Machine-learning estimates, not calculations

crystal & theory & remark & interfacial work of separation [J/m²] \\
\hline
Fd-3m YPt2(111)/P63/mmc BaAgSb(0001) junction & ML-r2SCAN+rVV10 & this method failed a lab check: work of separation & 1.49 \\
F-43m InSb(100)/P63mc CdS(10-10) junction & ML-r2SCAN+rVV10 & - & 0.64 \\
Pm-3m YPd3(100)/P4mm BaTiO3(100) junction & ML-r2SCAN+rVV10 & this method failed a lab check: work of separation & 2.99 \\
Fd-3m LuRh2(111)/Pm-3m YbHg(110) junction & ML-r2SCAN+rVV10 & - & 3.03 \\
Pm-3m ScPt(111)/P-3m1 MgBr2(0001) junction & ML-r2SCAN+rVV10 & this method failed a lab check: work of separation & 0.51 \\
I4/mcm Ta2Si(101)/R-3m RbTbS2(10-11) junction & ML-r2SCAN+rVV10 & this method failed a lab check: work of separation & 1.11 \\
Fm-3m TaC(100) on Fm-3m KBr(110) & ML-r2SCAN+rVV10 & this method failed a lab check: work of separation & 0.46 \\
Fm-3m TbAs(100)/I-42d AgGaSe2(110) junction & ML-r2SCAN+rVV10 & this method failed a lab check: work of separation & 0.66 \\
P63mc GaN(11-20)/Cmce BaSiN2(010) junction & ML-r2SCAN+rVV10 & - & 0.6 \\
Pm-3m TmIn3(111)/P63/mmc LiO(0001) junction & ML-r2SCAN+rVV10 & this method failed a lab check: work of separation & 3.74 \\
I4/mcm Ta2Ni(101)/Cmcm Pd3S(111) junction & ML-r2SCAN+rVV10 & - & 4.73 \\
P63/mmc Hf2S(0001)/Cccm SrGa2Te4(010) junction & ML-r2SCAN+rVV10 & this method failed a lab check: work of separation & 1.67 \\